Formula & Symmetry & Theory & Result \\
\hline
tetragonal BaCa$_{4}$S$_{5}$ & I4/mmm, tetragonal & ML-r2SCAN+rVV10 and r2SCAN & polaronic electron mass 0.68 m_e \\
tetragonal NiFeSn$_{4}$ & I4$_{1}$/amd, tetragonal & ML-r2SCAN meta-GGA & ρλ along the worst axis 20.5 ×10⁻¹⁶ Ω m² \\
monoclinic Sr$_{2}$SnGeTe$_{4}$ & P2/m, monoclinic & ML-r2SCAN+rVV10 & energy separation between the two highest valence bands 0.567 eV \\
tetragonal Mn$_{7}$ZnSb$_{2}$ & P4/mmm, tetragonal & ML-r2SCAN meta-GGA & spin polarization at the Fermi level -15 % \\
cubic dysprosium ruthenate (Dy$_{2}$Ru$_{2}$O$_{7}$) & Fd$\bar{3}$m, cubic & ML-r2SCAN meta-GGA & imaginary part of the interband dielectric function at 0.5 eV 5.6 \\
triclinic SrLuFeO$_{4}$ & P$\bar{1}$, triclinic & ML-r2SCAN+U & m$_{dh}$* 8.8 m_e \\
tetragonal Ag$_{5}$W$_{4}$Ru & P4/mmm, tetragonal & ML-r2SCAN meta-GGA & CIE L* 82.4 \\
tetragonal Ba$_{2}$Ni$_{3}$RhSn$_{4}$ & P$\bar{4}$m2, tetragonal & ML-r2SCAN meta-GGA & spin polarization at the Fermi level 0 % \\
PrCrWO6 & P-31c & ML-r2SCAN+U & energy separation to the next valence band of the same spin 0.004 eV \\
hexagonal CaYbSi$_{4}$N$_{7}$ & P6$_{3}$mc, hexagonal & ML-r2SCAN shifted to the HSE06 gap & optical anisotropy Δn (589 nm) 0.0157 \\
monoclinic HfSc$_{2}$Cu$_{3}$Te$_{12}$Pt$_{3}$ & P2$_{1}$/c, monoclinic & ML-r2SCAN meta-GGA & bulk modulus −V(∂P/∂V) 55 GPa \\
cubic Ta$_{3}$V$_{28}$Ga$_{3}$ & I23, cubic & ML-r2SCAN meta-GGA & imaginary part of the interband dielectric function at 0.5 eV 123 \\